Surrogate-model predictions

Ni (111)/corundum-structured In2O3 (01−12) was studied in surrogate r2SCAN+rVV10 (remark: this method failed a lab check: a work of adhesion's change between two substrates), where its work of interfacial separation per unit area equals 2.1 J m-2.
B (11-20) with an AlN (11-20) overlayer was studied in surrogate r2SCAN+rVV10, where its interface separation energy equals 2.5 J m-2.
CaB2O4 (001) with a cubic GeTe (110) overlayer was studied in surrogate r2SCAN+rVV10, where its interface separation energy equals 0.4 J m-2.
Within surrogate r2SCAN+rVV10, Fe (110)/WO2 (111) (remark: this method has passed no lab check, and failed one on pairs that react) is found to have a work of interfacial separation per unit area of 2.6 J m-2.
W2B (101) with a TiTe2 (0001) overlayer was studied in surrogate r2SCAN+rVV10, where its interface separation energy equals 1.6 J m-2.
Pm-3m TmMg(110) on Fm-3m NdSb(100) was studied in surrogate r2SCAN+rVV10, where its interface separation energy equals 1.5 J m-2.
Nb5Te4 (110) with an Y2BiO2 (101) overlayer was studied in surrogate r2SCAN+rVV10, where its interface separation energy equals 0.8 J m-2.
SiGe (110) with a Co3O4 (110) overlayer was studied in surrogate r2SCAN+rVV10, where its interface separation energy equals 2.7 J m-2.
Within surrogate r2SCAN+rVV10, GaPO4 (0001) with a MoP (0001) overlayer (remark: this method failed a lab check: work of separation) is found to have an interface separation energy of 2.7 J m-2.
Within surrogate r2SCAN+rVV10, Zr2Si (101) with a Ti2GaN (0001) overlayer is found to have an interface separation energy of 3.6 J m-2.
Pb (111)/LiCl (110) was studied in surrogate r2SCAN+rVV10 (remark: this method failed a lab check: a work of adhesion's change between two substrates), where its work of interfacial separation per unit area equals 0.3 J m-2.
ZnSnF6 (01-12) with a KCl (110) overlayer was studied in surrogate r2SCAN+rVV10, where its interface separation energy equals 0.5 J m-2.